Estimated by a model fitted to DFT

Compound; Theory; Remark; Work of separation [J/m²]
face-centered cubic Au(110) covered by tetragonal CoPt(100); estimated r2SCAN+rVV10; -; 3.14
orthorhombic Bi2GeO5(100) covered by body-centered cubic V(110); estimated r2SCAN+rVV10; this method failed a lab check: work of separation; 4.59